Estimates, from a fitted model

Columns: ML-estimated Young's modulus [GPa]; ML-estimated modulus of compression [GPa]; ML-estimated average volume per atom [Å^3]
Ta0.95V0.05C 513 344 10.96
LaO2 162 146 14.99
Ta5O6 312 269 11.49
RbZnAs 57 34.8 28.3
Mn2GeS4N4 41.7 26.4 20.2
Hf0.26Nb0.74B2 545 279 9.13
NdO9Si4 155 130 12.52
HfZrInC 214 140 17.56